Estimates, from a fitted model

# ML-estimated fundamental gap [eV]; ML-estimated thermal conductivity k [W m⁻¹ K⁻¹]; ML-estimated highest phonon frequency [cm⁻¹]; ML-estimated Debye temperature [K]; ML-estimated bulk modulus [gigapascals]
Sr5Zn3Cu3Te11 | 1.03 0.84 187 190 37.7
Cs3.6K0.4Ti5O12 | 3.58 1.47 901 333 64
Cd0.99Mn0.01Br2 | 4.63 1.48 172 149 22.5
MoCsNO6 | 3.39 1.18 1558 215 24.7
CuCr1.2Bi0.8O4 (I4_1/amd) | 1.49 2.89 682 374 108
Cs2As2Se6 | 1.74 0.72 305 127 12.0
TiK2TeO6 | 2.87 5.00 799 569 134
MoTaCsO6 | 3.25 1.57 1037 303 70
RuO1.4S0.6 | 1.58 12.6 666 550 238
Ag4Ga9Tl7Se18S | 1.75 0.352 319 166 32.4
In2(ClN2)3 | 3.64 2.32 1767 195 19.0
Nd3SiS5.7Se0.3Cl | 2.77 0.90 546 278 59
TeS0.6O2.4 | 3.28 2.12 997 226 29.7
PSeBr9 (Ima2) | 2.34 0.59 418 114 9.2
NiTe0.97P0.03O3 | 3.34 2.69 756 396 92
Hg3PS3.94Se0.06Cl | 2.61 0.440 559 163 32.9
Sn2AlKS6 | 2.67 1.12 463 225 24.2
Sn0.92P0.08O2 | 4.13 21.3 905 507 200
Co3NbSr4O12 | 0.88 2.11 693 451 147
Sc1.96In0.04O3 | 6.01 11.9 693 679 187
Be0.9Cd0.1Se | 3.75 10.4 566 386 83
InSb0.99N0.01 | 0.13 8.7 231 203 47.5
Si2As | 1.00 25.9 490 397 55
KTb9Cd4Se18 | 1.92 1.58 219 194 56